# Surrogate-model predictions for known or invented materials

Compound, Space group, System, Theory, Isotopically pure lattice thermal conductivity [W m⁻¹ K⁻¹]
In2Tl6Rb4Br3Cl9, #15, 300 K, ML-r2SCAN+rVV10, 0.322